Estimated by a model fitted to DFT

Q: What does ML-estimated HSE06 give for a nearest-neighbor Ni_{i}–Ta_{Hf} pair in monoclinic HfO2 (space group P2_1/c)?
A: The binding energy (positive if they attract) (Ta_Hf(+1) + Ni_i(+1) → Ta_Hf–Ni_i(+2)) is -0.16 eV.

Task: estimate the estimated HSE06 result for a nearest-neighbor Si_{Al}–Mn_{Al} pair in wurtzite AlN (space group P6_3mc).
Answer: binding energy (positive if they attract) (between neutral defects) 3.98 eV

Task: estimate the estimated HSE06 result for a nearest-neighbor H_{i}–Al_{Si} pair in α-quartz SiO2 (space group P3_221).
Answer: binding energy (positive if they attract) (Al_Si(-1) + H_i(+1) → Al_Si–H_i(0)) 1.68 eV

Task: estimate the ML-estimated HSE06 result for a nearest-neighbor Zr_{Ga}–Ba_{Ga} pair in beta-Ga2O3 (space group C2/m).
Answer: binding energy (positive if they attract) (Ba_Ga(-1) + Zr_Ga(+1) → Ba_Ga–Zr_Ga(0)) 0.53 eV

Q: What does ML-HSE06 give for a nearest-neighbor Mn_{i}–Ti_{Si} pair in 4H-SiC (space group P6_3mc)?
A: The binding energy (positive if they attract) (Fermi level at the conduction band's bottom) is 1.16 eV.

Task: estimate the surrogate r2SCAN result for iron hopping between interstitial positions in ZrO2 (space group P4_2/nmc) (tetragonal, q = +3).
Answer: migration barrier 2.11 eV

Q: What does ML-HSE06 give for a nearest-neighbor Mg_{Al}–Lu_{Al} pair in theta-Al2O3 (space group C2/m)?
A: The binding energy (positive if they attract) (Lu_Al(0) + Mg_Al(-1) → Lu_Al–Mg_Al(-1)) is 0.05 eV.

Task: estimate the estimated HSE06 result for interstitial F next to interstitial Fe in C (space group Fd-3m) (remark: shallow levels aren't counted).
Answer: transition level above valence band (+1/0) 1.77 eV